Estimated by a model fitted to DFT

tetragonal NbAs(103) on top of monoclinic NbSe3(10-1)
functional: ML-r2SCAN+rVV10
work of separation: 0.6 J/m²

Pnma Pd3B(110) on P2/c MgWO4(010)
functional: ML-r2SCAN+rVV10
remark: this method failed a lab check: work of separation
work of separation: 1 J/m²

orthorhombic Pd2B(010) on top of cubic La2O3(110)
functional: ML-r2SCAN+rVV10
remark: this method failed a lab check: work of separation
work of separation: 1.3 J/m²

CuZn(110) on CeO2(110) (fluorite structure)
functional: ML-r2SCAN+rVV10
remark: this method failed a lab check: a work of adhesion's change between two substrates
work of separation: 1.4 J/m²

P63/mmc Ru2B3(10-12) on P212121 BaGeO3(001)
functional: ML-r2SCAN+rVV10
remark: this method failed a lab check: work of separation
work of separation: 1.3 J/m²

hexagonal NbSi2(0001) on top of L12 HfIr3(111)
functional: ML-r2SCAN+rVV10
work of separation: 5.3 J/m²

R-3m PtCoO2(01-12) on Pm-3m LaZn(111)
functional: ML-r2SCAN+rVV10
work of separation: 2.9 J/m²

P42/n Nb3Si(110) on P63/mmc PdTe(10-10)
functional: ML-r2SCAN+rVV10
work of separation: 3.1 J/m²

Pm-3m MgPd(100) on Fm-3m TiC(100)
functional: ML-r2SCAN+rVV10
work of separation: 3.1 J/m²

cubic NaBr(110) on top of chalcopyrite-type CuPN2(110)
functional: ML-r2SCAN+rVV10
work of separation: 0.4 J/m²

Cu3Au(111) on NbSi2(0001) (C40 structure)
functional: ML-r2SCAN+rVV10
remark: this method has passed no lab check, and failed one on pairs that react
work of separation: 3.2 J/m²

Ir(001)/VB(101) (CrB structure) interface
functional: ML-r2SCAN+rVV10
remark: this method has passed no lab check, and failed one on pairs that react
work of separation: 5.4 J/m²

hexagonal NbSi2(10-10) on top of cubic BaSnO3(110)
functional: ML-r2SCAN+rVV10
remark: this method failed a lab check: work of separation
work of separation: 2.6 J/m²

hexagonal NaO(10-10) on top of rhombohedral NaScO2(10-14)
functional: ML-r2SCAN+rVV10
work of separation: 1 J/m²

Cmcm CaAg(001) on R-3m PtCoO2(0001)
functional: ML-r2SCAN+rVV10
work of separation: 3.9 J/m²

Fd-3m HfW2(110) on F-43m GaP(110)
functional: ML-r2SCAN+rVV10
remark: this method failed a lab check: work of separation
work of separation: 3.7 J/m²